Approximate values from a learned model for real and hypothetical materials (not first-principles results).

Calculations on the TiIr3/AlSb(110) interface with ML-DFT-r2SCAN yield an interfacial energy per unit area (γ_int) of 0.59 J/m2. Calculations on TiPdGe on ZnS(001) with ML-DFT-r2SCAN yield an interfacial energy per unit area (γ_int) of 0.54 J/m2. With ML-DFT-r2SCAN, we obtain for the Pt5Ga3/CdSe(10-10) interface an interfacial energy per unit area (γ_int) of 0.79 J/m2. With ML-DFT-r2SCAN, we obtain for the ErZn12/InGaP2(001) interface an interfacial energy per unit area (γ_int) of 0.42 J/m2. With ML-DFT-r2SCAN, we obtain for the Ta/CdSe(000-1) interface an interfacial energy per unit area (γ_int) of 0.08 J/m2. Calculations on the YIr2/Si(110) interface, with interfacial Sb with ML-DFT-r2SCAN yield an interfacial energy per unit area (γ_int) of 0.03 J/m2. With ML-DFT-r2SCAN, we obtain for NiSb on ZnTe(001) an interfacial energy per unit area (γ_int) of 0.89 J/m2. Calculations on La3Sn7 on AlN(0001) with ML-DFT-r2SCAN yield an interfacial energy per unit area (γ_int) of 1.39 J/m2. With ML-DFT-r2SCAN, we obtain for the BeAu/ZnO(0001) interface an interfacial energy per unit area (γ_int) of -2.75 J/m2. Calculations on the Nb3Te/Ga2AsP(001) interface with ML-DFT-r2SCAN yield an interfacial energy per unit area (γ_int) of 0.36 J/m2. Calculations on the Rh2Si/4H-SiC(0001) interface with ML-DFT-r2SCAN yield an interfacial energy per unit area (γ_int) of 1.39 J/m2. Calculations on Zr2Ag on CdSe(10-10) with ML-DFT-r2SCAN yield an interfacial energy per unit area (γ_int) of -0.67 J/m2. Calculations on the NbIr3/ZnTe(110) interface with ML-DFT-r2SCAN yield an interfacial energy per unit area (γ_int) of 1.53 J/m2. With ML-DFT-r2SCAN, we obtain for HfSn on CdS(10-10) an interfacial energy per unit area (γ_int) of -0.39 J/m2. Calculations on the PdCu/BeTe(001) interface with ML-DFT-r2SCAN yield an interfacial energy per unit area (γ_int) of 0.48 J/m2. With ML-DFT-r2SCAN, we obtain for the MoN/Ge(111) interface an interfacial energy per unit area (γ_int) of -2.21 J/m2. With ML-DFT-r2SCAN, we obtain for VIr3 on InP(001) an interfacial energy per unit area (γ_int) of 0.84 J/m2. Calculations on the Zr6FeAl2/ZnSe(001) interface with ML-DFT-r2SCAN yield an interfacial energy per unit area (γ_int) of -0.44 J/m2. Calculations on the CuS/InAlAs2(001) interface with ML-DFT-r2SCAN yield an interfacial energy per unit area (γ_int) of 0.24 J/m2. Calculations on the LaSn3/AlGaN2(0001) interface with ML-DFT-r2SCAN yield an interfacial energy per unit area (γ_int) of 0.80 J/m2. With ML-DFT-r2SCAN, we obtain for NiGa on Ge(110) an interfacial energy per unit area (γ_int) of 0.81 J/m2. Calculations on the Ti2AlC/AlGaSb2(001) interface with ML-DFT-r2SCAN yield an interfacial energy per unit area (γ_int) of 0.67 J/m2. With ML-DFT-r2SCAN, we obtain for the TiC/GaP(110) interface an interfacial energy per unit area (γ_int) of 0.46 J/m2. Calculations on TiRh3 on β-Ga2O3(001) with ML-DFT-r2SCAN yield an interfacial energy per unit area (γ_int) of 0.78 J/m2.